Values estimated by a neural network for known or invented materials (not first-principles results)

| crystal | symmetry | system | method | surface energy [J/m2] |
|---|---|---|---|---|
| La2Sn3Bi3 | Pmmm | (001) surface | ML-r2SCAN+rVV10 | 0.7 |
| Co2MgY2 | Cmmm | (110) slab | ML-DFT (r2SCAN) | 1.2 |
| IrNi3 | Imm2 | (010) slab | ML-DFT (r2SCAN) | 2.4 |
| F3OSb | P2_1/m | (101) slab | ML-DFT (r2SCAN) | 0.1 |